Learned estimates of DFT results for materials that may not exist (not calculations).

Q: What does ML-r2SCAN+rVV10 give for the K2NiF4-structured Sr2TiO4(001)–In(101) interface (remark: this method failed a lab check)?
A: The W_sep is 0.76 J/m^2.

Q: What does ML-r2SCAN+U give for Zn2MnF6 (R3)?
A: The average electron effective mass is 0.50 m_e.

Task: estimate the ML-r2SCAN with HSE06 band edges result for Sc3In on Ge(001) (remark: this method failed a lab check).
Answer: Schottky barrier height for electrons 0.25 eV

Task: estimate the ML-r2SCAN result for ZnSi2MoO8 (P2).
Answer: formation enthalpy -2.43 eV atom⁻¹

Q: What does ML-r2SCAN+rVV10 give for a (10-11) slab of La3TiBi5 (P6_3/mcm)?
A: The vacuum work function is 3.86 eV.

Q: What does ML-r2SCAN give for Rh8Ag3Pd (P4/mmm)?
A: The estimated VBM–CBM gap is 0.00 eV.

Task: estimate the ML-r2SCAN+rVV10 with HSE06 band edges result for Im-3m W(110) on Pnma CaSc2O4(001) (remark: this method failed a lab check).
Answer: Schottky barrier height for electrons 1.41 eV

Task: estimate the ML-r2SCAN+rVV10 result for a film of tetragonal MnIr(112) on hexagonal PtSb(10-10), coincidence cell 3 (remark: this method failed a lab check).
Answer: W_sep 2.69 J/m^2

Q: What does ML-r2SCAN give for AuAlCr4S8 (F-43m)?
A: The average electron effective mass is 0.69 m_e.

Task: estimate the ML-HSE06 result for Zr3Te2S4 (P-3m1).
Answer: estimated VBM–CBM gap 0.30 eV

Task: estimate the ML-r2SCAN result for a (31-1) slab of BaSn2F10 (C2/c).
Answer: E_surf 0.32 J/m^2

Q: What does ML-r2SCAN+rVV10 with HSE06 band edges give for F-43m AlSb(110) on P-43m Cu3TaS4(110)?
A: The barrier height for holes going from AlSb to Cu3TaS4 is 1.18 eV.